Fd-3m Ge(111) on Pnma LaScO3(111) | ML-r²SCAN+rVV10 with HSE06 band edges | barrier height for holes going from the film to the substrate 3.53 eV
Al2 Mg4 Sr1 (I4/mmm) | ML-DFT (r2SCAN) | Drude plasma frequency 4.97 eV
NaNbO<sub>3</sub>/SrSnO<sub>3</sub> heterojunction, pseudomorphic on LaScO<sub>3</sub>(001) | an ML model of a dielectric-dependent hybrid with spin–orbit coupling (remark: this method failed a lab check) | barrier height for holes going from the first layer to the second layer 0.78 eV
amorphous Ta48Sn32Al20 oxide | ML-r²SCAN+rVV10 (remark: a learned potential made the glass) | elastic modulus 112 GPa
Ir1 O6 Sn1 Sr1 (Fd-3m) | ML-DFT (r2SCAN) | G 47.4 GPa
Ac2 Cs6 F15 La1 (P2<sub>1</sub>/c) | ML-DFT (r2SCAN) | effective hole mass 15.4 mₑ
Ca1 Ir1 Mn1 O6 (P312) | ML-hybrid DFT (HSE06) | estimated bandgap energy 1.76 eV
In1 N4 P1 Zn2 (010) (Pmn2<sub>1</sub>), from the bulk band edges | ML-hybrid DFT (HSE06) | valence band maximum below the vacuum level 6.00 eV
Gd<sub>5</sub>Si<sub>3</sub> in contact with F-terminated diamond(111) | ML-DFT (r2SCAN) | interfacial energy -5.21 J/m²
B4 Ca2 Ni1 Ru3 (P-4m2), V<sub>Ni</sub><sup>0</sup> defect, Ni-rich limit | ML-DFT (r2SCAN) | energy of formation 2.62 eV
Cu1 Pd3 Sr4 (Pmm2) | ML-DFT (r2SCAN) | Drude plasma frequency 3.30 eV
O6 Rh1 Sc1 Sr3 (R-3c) | ML-hybrid DFT (HSE06) | estimated bandgap energy 4.18 eV
NbC (niobium carbide) (Fm-3m) | ML-r²SCAN, quasi-harmonic to first order | r2SCAN-calculated average linear thermal expansivity at T = 300 K 6.5 ppm/K
Pd1 Pt1 V6 (111) (Pm-3) | ML-DFT (r2SCAN) | work function 3.98 eV
Al2 Pt9 Ti1 (P4/mmm), V<sub>Al</sub><sup>0</sup> defect, Al-rich limit | ML-DFT (r2SCAN) | energy of formation 3.44 eV
Ca5 In1 N5 Zr3 (P-4m2) | ML-r²SCAN+rVV10 | estimated bandgap energy 0.00 eV
Ba2Zn7GePt3Rh2 (P3m1), (01-12) surface | ML-DFT (r2SCAN) | work function 3.57 eV
MoS<sub>2</sub> monolayer/Ti(0001) interface | ML-r²SCAN+rVV10 | unrelaxed interfacial cleavage energy 2.98 J/m²
20.5Al<sub>2</sub>O<sub>3</sub>-38.5SiO<sub>2</sub>-33.3MgO-7.7Y<sub>2</sub>O<sub>3</sub> glass (mol%) | ML-DFT (r2SCAN) (remark: a learned potential made the glass) | DC dielectric constant 8.5
O31 Se16 (C2) | ML-hybrid DFT (HSE06) | estimated bandgap energy 4.03 eV
Zr3TaC2N2 (R-3m), (10-14) surface | ML-DFT (r2SCAN) | work function 2.73 eV
Al6 O12 Se1 Zn4 (I-43m) | ML-hybrid DFT (HSE06) | estimated bandgap energy 4.94 eV
Sr2ZnBiP (P21/m), Sm on Zn's site, in the growth that favours it most | ML-r²SCAN+rVV10 with HSE06 band edges (remark: further charges may be stable) | E<sub>form</sub> (E<sub>F</sub> at midgap) 2.20 eV
Ni(001)/Co-ended CoSi(111) interface | ML-r²SCAN+rVV10 (remark: this method failed a lab check) | work of separation 4.22 J/m²